Surrogate-model predictions

{"compound": "hexagonal La2O3", "space_group": "P-3m1", "system": "In on La's site next to Y on La's site", "method": "ML-predicted HSE06", "binding energy (positive if they attract) (between neutral defects) [eV]": 0.13}
{"compound": "2H-WSe2", "space_group": "P63/mmc", "system": "Ga at a site normally held by W next to Ga on the Se sublattice", "method": "ML-predicted HSE06", "association energy for Ga_Se(0) + Ga_W(0) → Ga_Se–Ga_W(0) [eV]": 1.2}
{"compound": "fluorite-type NiSi2", "system": "vacancy-mediated Te_Ni (V_Ni partner)", "method": "surrogate r2SCAN", "migration barrier [eV]": 3.39}
{"compound": "diamond cubic Si", "space_group": "Fd-3m", "system": "1NN complex of the Ni interstitial with Cu at an interstitial site", "method": "ML-estimated HSE06", "remark": "shallow levels aren't counted", "ε(+1/0) referenced to the valence band edge [eV]": 0.97}
{"compound": "zinc-blende ZnS", "system": "Sn(Zn) diffusing via V(Zn), q = 0", "method": "ML-estimated HSE06", "migration barrier [eV]": 1.64}
{"compound": "SnO2", "system": "+2 state of mobile interstitial Ta, rutile", "method": "estimated r2SCAN", "migration barrier [eV]": 1.35}
{"compound": "ZrO2", "space_group": "P42/nmc", "system": "Ta interstitial [+3], tetragonal", "method": "ML-estimated r2SCAN", "activation energy for migration [eV]": 2.2}
{"compound": "wurtzite GaN", "system": "In_Ga-Nb_Ga complex", "method": "surrogate HSE06", "Fermi-level-dependent binding energy at the valence band's top [eV]": 0.09}
{"compound": "4H-SiC", "system": "complex of substitutional vanadium on the C site and a missing Si atom", "method": "surrogate HSE06 hybrid DFT", "Eb for vanadium(C)^{1+} + v(Si)^{1-} → (vanadium(C)-v(Si))^{0} (positive means attraction) [eV]": 4.37}
{"compound": "wurtzite AlN", "system": "Co interstitial paired with a Na atom at an interstitial site", "method": "estimated HSE06", "charge-neutral pair binding energy [eV]": 1.43}
{"compound": "quartz-type GeO2", "system": "B on Ge's site next to Li on Ge's site", "method": "ML-predicted HSE06", "energy released by the reaction B_Ge(-1) + Li_Ge(0) → B_Ge–Li_Ge(-1) [eV]": 1.45}
{"compound": "α-quartz SiO2", "system": "Cd_Si-Li_i pair", "method": "ML-estimated HSE06", "neutral complex dissociation energy [eV]": 7.42}
{"compound": "zinc-blende GaSb", "system": "substitutional Hf on the Ga sublattice diffusing with a Ga vacancy carrying total charge 0", "method": "surrogate r2SCAN", "long-range migration barrier [eV]": 1.83}
{"compound": "c-In2O3", "system": "Na on In's site next to a vacancy of O", "method": "surrogate HSE06", "remark": "shallow levels aren't counted", "+1/0 thermodynamic level below the CBM [eV]": 2.14}
{"compound": "bulk hexagonal BN", "system": "C_N substitutional defect and a single Sc atom replacing B on neighbouring sites", "method": "ML-HSE06", "energy gain upon C_N(0) + Sc_B(0) → C_N–Sc_B(0) [eV]": 0.22}
{"compound": "TiO2", "space_group": "I41/amd", "system": "Br migration by the interstitial mechanism, anatase, charge +3", "method": "ML-HSE06", "rate-limiting migration barrier [eV]": 1.39}